Task: estimate the ML-r²SCAN+rVV10 result for monoclinic P2 Se6 Si2 (Pc, monoclinic) (absolute temperature 300 K).
Answer: isotopically pure κph 1.76 W/mK

Task: estimate the ML-r²SCAN result for monoclinic B1 O11 S1 Y7 (P21, monoclinic).
Answer: isotopically pure average lattice thermal conductivity at 300 K (r2SCAN, BTE) 2.25 W/mK

Task: estimate the ML-r²SCAN+rVV10 result for orthorhombic As2 Be1 Sr2 (Cmc21, orthorhombic).
Answer: isotopically pure average lattice thermal conductivity at 300 K (r2SCAN, BTE) 3.11 W/mK

Q: What does ML-r²SCAN give for monoclinic Bi1 Br1 Mg1 S2 (C2/c, monoclinic) (absolute temperature 300 K)?
A: The isotopically pure κph is 1.46 W/mK.

Q: What does ML-r²SCAN+rVV10 give for monoclinic H2 K1 Na1 S2 (C2/m, monoclinic)?
A: The isotopically pure average lattice thermal conductivity at 300 K (r2SCAN, BTE) is 1.12 W/mK.

Q: What does ML-r²SCAN give for monoclinic Al1 Ba1 F6 Li1 (P21/c, monoclinic) (absolute temperature 300 K)?
A: The isotopically pure κph is 1.31 W/mK.

Task: estimate the ML-r²SCAN result for orthorhombic Ca9 Cd6 S4 Se11 (Cmmm, orthorhombic).
Answer: isotopically pure average lattice thermal conductivity at 300 K (r2SCAN, BTE) 2.75 W/mK

Q: What does ML-r²SCAN give for monoclinic F1 H1 O6 Sc2 Zn3 (P2/m, monoclinic) (temperature: 300)?
A: The isotopically pure average lattice thermal conductivity at 300 K (r2SCAN, BTE) is 7.2 W/mK.